# Learned estimates of DFT results for possibly hypothetical materials (not first-principles results)

Crystal	Space group	System	Method	Remark	Result
Hf₃Sn	Cmcm, orthorhombic	-	ML-r²SCAN+rVV10	-	plasma energy ħω_p 2.78 eV
Al₂CaF₂O₈Sr₅	Fmm2, orthorhombic	-	ML-r2SCAN	-	formation enthalpy -3.37 eV/atom
Si0.79Sr0.21O0.99N0.53 glass	-	-	ML-HSE06	a learned potential made the glass	estimated gap with tail states 4.30 eV
La5Zn2Bi	I4/mcm	-	ML-r2SCAN	-	bulk modulus K 40.9 GPa
ZnₓCd₁₋ₓSe (x = 0.375)/In₀.₀₆₂₅Al₀.₃₁₂₅Ga₀.₆₂₅As₀.₁₂₅Sb₀.₈₇₅ heterojunction on InP(001)	-	-	ML-HSE06 with spin–orbit coupling	this method failed a lab check	ΔEc (In₀.₀₆₂₅Al₀.₃₁₂₅Ga₀.₆₂₅As₀.₁₂₅Sb₀.₈₇₅ relative to Zn₀.₃₇₅Cd₀.₆₂₅Se) 0.83 eV
BCu₂O₆Sb	Pnma, orthorhombic	-	ML-r²SCAN+U	-	electron effective mass m* 8.5 m_0
F₆FeHgRb	P1, triclinic	-	ML-r2SCAN	-	hole effective mass mh* 8.2 m_0
Cl₂HKO₄Pd₄	P1, triclinic	-	ML-r2SCAN	-	electronic dielectric constant 6.28
Pt(001) on a V-terminated VB₂(0001) (aluminium diboride type) substrate	-	-	ML-r²SCAN+rVV10	this method failed a lab check	W_sep 6.11 J m⁻²
Rb₂S₂	P-62m, hexagonal	substitutional phosphorus on the sulfur site (PS)	ML-r²SCAN+rVV10 with HSE06 band edges	further charges may be stable	trap level Et − Ev (0/−) 1.88 eV
P6/mmm LaGa₂(0001) on top of P6₃mc ZnS(0001)A [4H polytype]	-	-	ML-r²SCAN+rVV10	this method failed a lab check	W_sep 2.13 J m⁻²
Ca₃Co₂O₁₂V₂Zr	I4₁/a, tetragonal	calculated at 300 K	ML-r2SCAN	-	κL (isotopically pure) 2.90 W m⁻¹ K⁻¹
SrY2Fe2O7	I4/mmm	-	ML-r2SCAN	-	estimated band gap 1.67 eV
MgAl24O36	Amm2	-	ML-HSE06	-	formation enthalpy -3.07 eV/atom
GaAs0.125P0.875/Al0.9375Ga0.0625As on Al0.9375Ga0.0625As(001)	-	-	ML-HSE06 with spin–orbit coupling	this method failed a lab check	ΔEc (Al₀.₉₃₇₅Ga₀.₀₆₂₅As relative to GaAs₀.₁₂₅P₀.₈₇₅) 0.08 eV
La2Zr2O7	Fd-3m	Mg on La's site	ML-DD-RSH-CAM	further charges may be stable	trap level Et − Ev (+/0) 1.48 eV